Estimated by a model fitted to DFT

Formula; Symmetry; Case; Functional; Result
wurtzite AlN; -; B_Al-W_Al complex; ML-predicted HSE06; binding energy (attraction positive) for B_Al(0) + W_Al(-2) → B_Al–W_Al(-2) 0.55 eV
α-quartz SiO2; -; Fe on Si's site next to P on Si's site; estimated HSE06; complex binding energy for total charge -2 -0.04 eV
4H-SiC; -; one N atom in place of a host C atom and Au at a site normally held by Si side by side; surrogate HSE06; complex binding energy, Au_Si(-3) + N_C(+1) → Au_Si–N_C(-2) 2.46 eV
Si2N2O; Cmc21; sulfur substituting for nitrogen beside substitutional calcium on the silicon sublattice; surrogate HSE06; binding energy of the -3 complex -0.36 eV
α-Al2O3; -; single Mn interstitial with one F atom in an interstitial position as its nearest neighbour; ML-HSE06; binding energy for F_i(0) + Mn_i(+3) → F_i–Mn_i(+3) 1.12 eV
HfO2; Pca21; Te_O substitution next to a H_i interstitial; estimated HSE06; binding energy when E_F lies at the conduction band's bottom 0.57 eV
cubic BAs; F-43m; Al_B substitutional defect as a nearest neighbour of the As vacancy; ML-estimated HSE06; binding energy (positive if they attract) (between neutral defects) 1.54 eV
zinc-blende AlAs; F-43m; Nb-on-Al substitution directly beside a single Si atom replacing Al; estimated HSE06; binding energy (positive if they attract) (Fermi level at mid-gap) 0.04 eV
HfZrO4; Pc; Ca_Zr-Ga_Zr complex, an ordered alloy; ML-predicted HSE06; pair binding energy (Ca_Zr(0) + Ga_Zr(-1) → Ca_Zr–Ga_Zr(-1)) 0.85 eV
β-Ga2O3; -; beryllium in place of one gallium atom next to molybdenum in place of one gallium atom; ML-HSE06; energy released by the reaction Be_Ga(-1) + Mo_Ga(+1) → Be_Ga–Mo_Ga(0) 0.55 eV
c-Si; -; N at an interstitial site adjacent to the Mn_i defect; estimated HSE06; stabilization energy of the pair in Mn_i(+1) + N_i(0) → Mn_i–N_i(+1) 2.12 eV
bixbyite In2O3; -; complex of the Mn interstitial and Mg on the In sublattice at nearest-neighbour separation; ML-estimated HSE06; E_B (neutral) 2.67 eV